# Output of a DFT surrogate for real and hypothetical materials

Calculations on HfMo2/Ga2AsSb(001) with ML-r2SCAN with HSE06 band edges (remark: this method failed a lab check) yield an n-type Schottky barrier of 0.06 eV.
Calculations on Co2P/Ge(111) with ML-r2SCAN with HSE06 band edges (remark: this method failed a lab check) yield an n-type Schottky barrier of 0.59 eV.
With ML-r2SCAN with HSE06 band edges, we obtain for ZrPd3/AlGaN2(000-1) (remark: this method failed a lab check) an n-type Schottky barrier of 2.00 eV.
Calculations on PtAl2/Si(111) with ML-r2SCAN with HSE06 band edges (remark: this method failed a lab check) yield an n-type Schottky barrier of 0.74 eV.
With ML-r2SCAN with HSE06 band edges, we obtain for MoNi4/4H-SiC(000-1) (remark: this method failed a lab check) an n-type Schottky barrier of 1.32 eV.
Calculations on AuPb2/Ge(001) with ML-r2SCAN with HSE06 band edges (remark: this method failed a lab check) yield an n-type Schottky barrier of 0.67 eV.
Calculations on RuAl/AlGaN2(0001) with ML-r2SCAN with HSE06 band edges (remark: this method failed a lab check) yield an n-type Schottky barrier of 2.09 eV.
Calculations on LaRh3/GaAs(001) with ML-r2SCAN with HSE06 band edges (remark: this method failed a lab check) yield an n-type Schottky barrier of 0.50 eV.
Calculations on TaPd3/Si(111), with P segregated at the interface with ML-r2SCAN with HSE06 band edges (remark: this method failed a lab check) yield an n-type Schottky barrier of 0.50 eV.
Calculations on Ga/diamond(111) with ML-r2SCAN with HSE06 band edges (remark: this method failed a lab check) yield an n-type Schottky barrier of 4.33 eV.
Calculations on CrP2 on Si(001) with ML-r2SCAN with HSE06 band edges (remark: this method failed a lab check) yield an n-type Schottky barrier of 0.52 eV.
Calculations on CoAl/Ge(111) with ML-r2SCAN with HSE06 band edges (remark: this method failed a lab check) yield an n-type Schottky barrier of 0.57 eV.
Calculations on ScCo on GaN(000-1) with ML-r2SCAN with HSE06 band edges (remark: this method failed a lab check) yield an n-type Schottky barrier of 0.32 eV.
Calculations on RuO2/AlN(10-10) with ML-r2SCAN with HSE06 band edges (remark: this method failed a lab check) yield an n-type Schottky barrier of 3.65 eV.
With ML-r2SCAN with HSE06 band edges, we obtain for TiTe/α-Ga2O3(0001) (remark: this method failed a lab check) an n-type Schottky barrier of 0.04 eV.
Calculations on Pd2B/β-Ga2O3(001) with ML-r2SCAN with HSE06 band edges (remark: this method failed a lab check) yield an n-type Schottky barrier of 0.60 eV.
Calculations on RuB2/AlSb(001) with ML-r2SCAN with HSE06 band edges (remark: this method failed a lab check) yield an n-type Schottky barrier of 0.89 eV.
With ML-r2SCAN with HSE06 band edges, we obtain for MgRh/BP(001) (remark: this method failed a lab check) an n-type Schottky barrier of 1.28 eV.
Calculations on ZrNi3/AlGaAs2(001) with ML-r2SCAN with HSE06 band edges (remark: this method failed a lab check) yield an n-type Schottky barrier of 0.81 eV.
Calculations on VPd2/Ge(001) with ML-r2SCAN with HSE06 band edges (remark: this method failed a lab check) yield an n-type Schottky barrier of 0.63 eV.
With ML-r2SCAN with HSE06 band edges, we obtain for TaRu/CdTe(110) (remark: this method failed a lab check) an n-type Schottky barrier of -0.02 eV.
Calculations on TiRu/O-terminated diamond(110) with ML-r2SCAN with HSE06 band edges (remark: this method failed a lab check) yield an n-type Schottky barrier of 3.45 eV.
Calculations on La3Sn7 on InGaP2(110) with ML-r2SCAN with HSE06 band edges (remark: this method failed a lab check) yield an n-type Schottky barrier of 0.85 eV.
Calculations on Ni3Ge/H-terminated diamond(111) with ML-r2SCAN with HSE06 band edges (remark: this method failed a lab check) yield an n-type Schottky barrier of 4.79 eV.